These calculated values have been blurred a little, so none is exact.

The approximate r²SCAN upper limit of the migration energy for three-dimensional diffusion for Pd<sub>i</sub> migration in α-quartz GeO<sub>2</sub> (P3<sub>1</sub>21, doubly positive) is 1.62 eV.
The approximate r2SCAN+rVV10 result for the ideal work of separation (W<sub>sep</sub>) of a film of PbSe(100) on BAs(100) is about 1.0 J m-2.
Going by approximate HSE06, the change in the band discontinuities ΔE<sub>v</sub> and ΔE<sub>c</sub> (Al<sub>0.5</sub>Ga<sub>0.5</sub>As minus GaAs) for Fe in place of Al or Ga at the interface of Al0.5Ga0.5As on GaAs(001) (1.56×10¹⁴ per cm²) should be about 0.03 eV.
Going by approximate HSE06, the binding energy (positive if bound) for neutral defects for the V<sub>Ga</sub>-Si<sub>Sb</sub> associate in GaSb (remark: Si_Sb–v_Ga can rearrange into a lower defect) should be -0.37 eV.
Within the approximate HSE06 approximation, the binding energy (positive if bound) for E<sub>F</sub> at the VBM for interstitial H next to interstitial O in zinc-blende SiGe (F-43m, an ordered alloy) takes the value 0.7 eV.
This section concerns P<sub>i</sub> migration in ZnO (triply positive) (remark: In r2SCAN a form with the displaced host atom further from the guest, or the host further rearranged, lies up to 0.3 eV below the lowest compact form; At the lowest form or the saddle a carrier is only weakly bound, and spreads over much of the supercell), whose barrier to migration along the (0 0 1) plane in approximate HSE06 is about 1.8 eV.
System: a Σ13(320) grain boundary in Mo (second structure) with C at interstitial site 2; functional: approximate r2SCAN (Ansatz, on a learned potential's structure, mesh ang: 32); GB segregation energy E<sub>seg</sub> per defect: -2.30 eV.
Modelling the V<sub>O</sub>-C<sub>O</sub> associate in alpha-quartz SiO<sub>2</sub> (P3<sub>2</sub>21) (remark: the host may rearrange around C_O–v_O(+4); C_O–v_O(+4) may not be converged; C_O–v_O(+2) has rearranged away from the named sites; the host may rearrange around C_O–v_O(+2); a lower state of C_O–v_O(+2) may be missing; C_O–v_O(+2) may not be converged) with approximate HSE06, one finds that the charge-state transition level (4+/2+) under the CBM is about 7.15 eV.
Note that the approximate HSE06 charge-state transition level (1-/2-) under the CBM for the V<sub>F</sub>-Y<sub>Ca</sub> associate in alpha-CaF<sub>2</sub> (remark: at or just beyond a band edge in HSE06) is -0.44 eV.
Applied to As on N's site next to In on Ga's site in wurtzite GaN (P63mc), approximate r²SCAN gives the minimum energy found with respect to the nearest pair for charge 0 and defect–defect distance 3.23 Å as about -0.6 eV.
Question: For the P<sub>C</sub>-Al<sub>Si</sub> associate in 4H-SiC, what is the minimum energy found with respect to the nearest pair for charge 0 and defect–defect distance 3.15 Å in approximate r²SCAN? Answer: about -0.2 eV.
The entry for the V<sub>In</sub>-Si<sub>Ga</sub> associate in CuAu-type GaInAs<sub>2</sub> (an ordered alloy) (remark: Si_Ga–v_In can rearrange into a lower defect; v_In can rearrange into a lower defect) records the approximate HSE06 binding energy (positive if bound) for neutral defects as 0.81 eV.
Q: What is the approximate r2SCAN+rVV10 with HSE06 band edges valence band offset of BaNiF<sub>6</sub> with respect to Zr<sub>3</sub>GeO<sub>8</sub> for R-3m BaNiF6(10-10) on I-42m Zr3GeO8(001)? A: -2.49 eV.
The approximate r2SCAN+rVV10 value of the unrelaxed separation energy per unit area for monolayer α-In2Se3 (tetrahedral In down) on Mo(100) (remark: the sheet didn't stay whole) is 5.31 J m-2.
If you need the impurity segregation energy (interface minus bulk Al<sub>0.5</sub>Ga<sub>0.5</sub>As) for Al<sub>0.5</sub>Ga<sub>0.5</sub>As on GaAs(001) with H incorporated interstitially at the interface (1.56×10¹⁴ per cm²), approximate r²SCAN gives about 0.02 eV.
The value we adopt for the approximate r²SCAN metastable charge-state transition level (5+/4+) referenced to the VBM of the H<sub>i</sub>-C<sub>O</sub> associate in baddeleyite-type HfO<sub>2</sub> (remark: C_O–H_i(+5) may not be converged) is about 1.55 eV.
Density functional theory with approximate r²SCAN puts the migration barrier along [0 0 1] for Co<sub>i</sub> migration in α-quartz GeO<sub>2</sub> (P3<sub>1</sub>21, doubly positive, unpaired electrons: 3) at 0.41 eV.
Approximate r2SCAN with HSE06 band edges predicts the p-type Schottky barrier height for an YPt<sub>3</sub>/β-Ga<sub>2</sub>O<sub>3</sub>(100) stack (remark: this method failed its lab check) to be about 3.3 eV.
